Neural-network predictions for known or invented materials

Calculations on Co2ZrZnBi2 in Fmm2 with ML-r2SCAN+rVV10 yield an enthalpy of formation of -0.08 eV atom⁻¹.
With ML-r2SCAN+U and HSE06, we obtain for CeK3O8P2 in P2_1/m, #11 a static relative permittivity of 9.5.
Calculations on a-Sb0.65Ge0.29S0.06 with ML-r2SCAN+rVV10 (remark: a learned potential made the glass) yield an elastic modulus (E) of 38.3 GPa.
Calculations on the (100) surface of Na2S3Sr2Te in P-1, #2 with ML-r2SCAN+rVV10 yield an ionization potential of 4.38 eV.
Calculations on TiAlN2(001) [rock salt (100)] grown on t-HfO2(100) with ML-r2SCAN+rVV10 (remark: this method failed a lab check) yield an interface separation energy of 1.91 J/m².
Calculations on tetragonal O4TiZn2 with ML-HSE06 yield an ion-clamped dielectric constant of 4.37.
With ML-r2SCAN+rVV10 with HSE06 band edges, we obtain for Fm-3m Al(100) on Pnma GeS(100) (remark: this method failed a lab check) an electron Schottky barrier of 0.86 eV.
Calculations on Ba2RhSbSe6 in C2/c, #15 with ML-GW (G0W0@r2SCAN) yield an estimated band-gap energy of 0.72 eV.
Calculations on O3PdZn in P6_3cm, #185 (at 300 K) with ML-r2SCAN yield an isotopically pure lattice thermal conductivity of 15.5 W m-1 K-1.
With ML-r2SCAN+rVV10, we obtain for amorphous Si73Mg15Al12 oxide (remark: a learned potential made the glass) an elastic modulus (E) of 76 GPa.
Calculations on Na6P4Pb3S16 in R3m, #160 with ML-r2SCAN yield a mh* of 2.42 m_0.
Calculations on KN4O4Ti6 in P2_1/m, #11 with ML-r2SCAN yield a bare plasma frequency ωpl of 2.48 eV.